Surrogate-model predictions

crystal, symmetry, case, method, remark, result
monoclinic HfO2, -, C_O-Co_i complex, estimated HSE06, -, fixed-charge binding energy for C_O(+3) + Co_i(+2) → C_O–Co_i(+5) -0.41 eV
4H-SiC, P63mc, Cl_i-Cl_i pair, ML-HSE06, shallow levels aren't counted, location of ε(0/-2) above the valence band edge 2.94 eV